Estimates for ideal, clean interfaces

With ML-estimated r²SCAN+rVV10, we obtain for the RbI(110)/Sb2Te3(0001) interface a work of separation per unit area of 0.2 J/m².

Calculations on the HfW2(100)/cubic GaN(110) interface with ML-estimated r²SCAN+rVV10 (remark: this method failed a lab check: work of separation) yield a work of separation per unit area of 3.42 J/m².

Calculations on the Ni3P(100)/cubic C(111) interface with ML-estimated r²SCAN+rVV10 (remark: this method failed a lab check: work of separation) yield a work of separation per unit area of 4.34 J/m².

Calculations on the AgMg(110)/SiO2(001) (α-cristobalite structure) interface with ML-estimated r²SCAN+rVV10 (remark: this method failed a lab check: a work of adhesion's change between two substrates) yield an interface separation energy of 1.86 J/m².

Calculations on P4/mmm BaNb7O9(001) on I4/mmm Ba2ZrO4(110) with ML-estimated r²SCAN+rVV10 (remark: this method failed a lab check: work of separation) yield a work of separation per unit area of 1.01 J/m².

Calculations on the Ti5Se4(100)/WTe2(001) interface with ML-estimated r²SCAN+rVV10 yield a work of separation per unit area of 0.32 J/m².

With ML-estimated r²SCAN+rVV10, we obtain for the SrCuAs(11-20)/SrCl2(111) interface a work of separation per unit area of 0.43 J/m².

Calculations on Fm-3m CoSi2(111) on I4/mmm Ca4P2O(001) with ML-estimated r²SCAN+rVV10 (remark: this method failed a lab check: work of separation) yield a work of separation per unit area of 1.06 J/m².